Please note that all values here are machine-learned estimates of the indicated method's results, not actual calculations or measurements. Some random noise has been added.

The relaxed separation work obtained with surrogate r2SCAN for a film of Pd(111) on ζ-Fe2N-type Mo2C(101) with 2.4 F atoms per square nanometre at the interface (remark: not checked against measurements) is 2.4 J/m2.
Evaluating the relaxed separation work for the Bi(0001)/NiSi2(110) (fluorite structure) interface after the addition of N at 13.0 atoms per nm² (remark: not checked against measurements) with surrogate r2SCAN gives 0.26 J/m2.
For RuO2(110) (rutile structure) coated with Pd(001), with a sheet density of 1.1e15 S atoms per cm² at the boundary (remark: not checked against measurements), the separation energy per unit area (after relaxation, impurity kept on the side that minimizes the energy) expected from surrogate r2SCAN is about 0.54 J/m2.
Based on surrogate r2SCAN+rVV10, the relaxed interfacial work of separation for Pd(111) on Si3N4(10-10) (β-silicon nitride structure) with 3.4 atoms/nm² of Al between them (remark: this method failed its lab check) is estimated at 3.97 J/m².
